ML estimates for materials that may not exist (not simulated directly).

* Sn<sub>2</sub>Pt(SeO<sub>3</sub>)<sub>4</sub> (P2<sub>1</sub>/c, #14), (100)-oriented surface, from the bulk band edges: ML-HSE06 ionization potential 7.12 eV
* Al2MoO6 (Pnnm), (001) surface, from the bulk band edges: ML-r2SCAN ionization potential 8.12 eV
* Cs<sub>2</sub>BeSiS<sub>4</sub> (Fddd, #70), (001)-oriented surface, from the bulk band edges: ML-r2SCAN ionization potential 4.79 eV
* AlNbO<sub>4</sub> (aluminium niobate) (Cmmm, #65), (100)-oriented surface, from the bulk band edges: ML-HSE06 ionization potential 8.60 eV